Machine-learning estimates, not calculations

Crystal	Theory	Remark	Work of separation W_sep [J m⁻²]
film of I4/mmm In(101) on F-43m AlSb(111)A	ML-estimated r2SCAN+rVV10	this method failed a lab check: work of separation	0.9
film of Fm-3m NbC(100) on P63/mmc PtSb(10-11)	ML-estimated r2SCAN+rVV10	-	2
film of Fm-3m Ir(100) on Pm-3m TiTc(110)	ML-estimated r2SCAN+rVV10	-	6.2
Bi(0001) deposited on Al-ended 211 MAX-structured Ta2AlC(0001)	ML-estimated r2SCAN+rVV10	this method has passed no lab check, and failed one on pairs that react	1
film of I-42m Cu2HgSiTe4(110) on R3m CsGeI3(11-20)	ML-estimated r2SCAN+rVV10	-	0.3
film of P6/mmm VB2(10-12) on Pnma PtSi(101)	ML-estimated r2SCAN+rVV10	-	3.2
film of I4/mcm Ta2Ni(110) on P42/mnm TaO2(110)	ML-estimated r2SCAN+rVV10	-	3.1
film of P4/mcc NbTe4(100) on Pm-3m MgAg(110)	ML-estimated r2SCAN+rVV10	-	1
film of Cmcm BaPd(111) on P63/mmc Lu(0001)	ML-estimated r2SCAN+rVV10	-	2.1
film of I4/mmm Tb2O2Te(103) on Fm-3m KH(110)	ML-estimated r2SCAN+rVV10	-	0.6
film of Pm-3m TiRe(100) on I4/mcm Ta2Si(211)	ML-estimated r2SCAN+rVV10	-	5.6
film of Fd-3m ZnAl2O4(100) on I4/mmm Sr2TiO4(001)	ML-estimated r2SCAN+rVV10	-	1.8